| Formula | Symmetry | Theory | Phonon contribution to the Helmholtz free energy (T = 50 K) [meV atom⁻¹] |
|---|---|---|---|
| tetragonal BAlN2 | I-42d | ML-r2SCAN | 121.1 |
| monoclinic AcSc8Bi7Te8O16 | Cc | ML-r2SCAN | 43.4 |
| monoclinic CdSiP | C2/m | ML-r2SCAN | 42.1 |
| rhombohedral CaSeF6 | R-3 | ML-r2SCAN+U | 44.9 |
| orthorhombic ordered Mg0.5Cd0.25Hg0.25S | Pmn2_1 | ML-r2SCAN | 37.0 |
| hexagonal CaRh5 | P6/mmm | ML-r2SCAN | 27.2 |
| trigonal CsKPbCl6 | P312 | ML-r2SCAN+rVV10 | 22.1 |
| ZrMnIrGa | F-43m | ML-r2SCAN | 26.0 |